Estimates from a network trained on simulations for real and hypothetical materials

## La₂Sn [Pnma]
ML-r2SCAN meta-GGA results
E_coh (SOC): 4.30 eV per atom

## Sc6Bi6SbAs3Se5 [I4/mmm]
ML-r2SCAN+rVV10 results
E_coh (SOC): 3.97 eV per atom

## BaV₁₆Hg₇Bi₁₆ [I4/mmm]
ML-r2SCAN+rVV10 results
E_coh (SOC): 3.00 eV per atom

## NbCuAs₂ [P4/nmm]
ML-r2SCAN meta-GGA results
E_coh (SOC): 4.37 eV per atom

## CsBeScSe₃ [Cmcm]
ML-r2SCAN+rVV10 results
E_coh (SOC): 4.33 eV per atom

## Ba₄AuSn₂As₂ [C2/m]
ML-r2SCAN+rVV10 results
E_coh (SOC): 3.82 eV per atom

## Be₅SnTe₆ [C2/m]
ML-r2SCAN+rVV10 results
E_coh (SOC): 3.25 eV per atom

## Rb₂RuF₈ [Imm2]
ML-r2SCAN meta-GGA results
E_coh (SOC): 3.65 eV per atom

## La₂CuSbRh₂Au₂ [P2/m]
ML-r2SCAN meta-GGA results
E_coh (SOC): 4.69 eV per atom

## BiPd₂Se₃ [P3̄m1]
ML-r2SCAN+rVV10 results
E_coh (SOC): 3.43 eV per atom

## Cs₄Sr₂SiP₄ [Cc]
ML-r2SCAN+rVV10 results
E_coh (SOC): 3.19 eV per atom

## V₂Rh₅Ga₂Bi [P4/mbm]
ML-r2SCAN meta-GGA results
E_coh (SOC): 4.73 eV per atom